Learned estimates of DFT results (not simulated directly)

- Co2P on O-terminated diamond(001): ML-r²SCAN interfacial energy per unit area (γ_int) -1.1 J/m^2
- Mo3Si deposited on ZnTe(110): ML-r²SCAN interfacial energy per unit area (γ_int) 1.8 J/m^2
- VPd2 deposited on BeTe(001): ML-r²SCAN interfacial energy per unit area (γ_int) 0.7 J/m^2
- CuGa2 deposited on GaSb(100): ML-r²SCAN interfacial energy per unit area (γ_int) 0.7 J/m^2
- CoAl on AlN(10-10): ML-r²SCAN interfacial energy per unit area (γ_int) 2.4 J/m^2
- Ni2Ge on ZnO(0001): ML-r²SCAN interfacial energy per unit area (γ_int) 1.4 J/m^2
- MgCu2 deposited on CdS(0001): ML-r²SCAN interfacial energy per unit area (γ_int) -0.5 J/m^2
- ZrGe2 on diamond(001): ML-r²SCAN interfacial energy per unit area (γ_int) 3.3 J/m^2
- Be5Au deposited on InP(110): ML-r²SCAN interfacial energy per unit area (γ_int) 0.8 J/m^2
- Ti2Pd3 deposited on GaAs(100): ML-r²SCAN interfacial energy per unit area (γ_int) 0.4 J/m^2
- ScRu deposited on diamond(111): ML-r²SCAN interfacial energy per unit area (γ_int) 2.4 J/m^2
- Ti3Pd5 deposited on CdS(0001): ML-r²SCAN interfacial energy per unit area (γ_int) -0.1 J/m^2
- Ag deposited on GaN(000-1): ML-r²SCAN interfacial energy per unit area (γ_int) 1.7 J/m^2
- VSi2 deposited on ZnO(10-10): ML-r²SCAN interfacial energy per unit area (γ_int) 1.4 J/m^2
- ScCu deposited on AlP(001): ML-r²SCAN interfacial energy per unit area (γ_int) -0.5 J/m^2
- MgAu deposited on GaP(110): ML-r²SCAN interfacial energy per unit area (γ_int) 0.8 J/m^2